Surrogate-model predictions

Crystal & Method & Remark & Work of separation W_sep [J/m2] \\
\hline
Sr2ZnN2(110) covered by HoS(100) & ML-r2SCAN+rVV10 & this method failed a lab check: work of separation & 1.2 \\
GdNbO4(110) covered by KBr(100) & ML-r2SCAN+rVV10 & - & 0.6 \\
c-BN(110) covered by CuS(0001) & ML-r2SCAN+rVV10 & this method failed a lab check: work of separation & 0.9 \\
LaH2(110) covered by PtSn(10-11) & ML-r2SCAN+rVV10 & - & 2.3 \\